Surrogate-model predictions

compound, space group, system, functional, result
4H-SiC, P63mc, S_C–Ga_C, estimated HSE06 hybrid DFT, binding energy of the complex (positive if bound) for Ga_C′ + S_C• ⇌ (Ga_C–S_C)× 0.53 eV
quartz (SiO2), P3221, Cu_i–P_Si, estimated HSE06 hybrid DFT, "binding energy of the complex (positive if bound) for p-type limit, E_F = E_v -2.03 eV"
wurtzite GaN, -, Cu_i–C_N, ML-estimated HSE06 hybrid DFT, binding energy of the complex (positive if bound) for C_N× + Cu_i• ⇌ (C_N–Cu_i)• 1.3 eV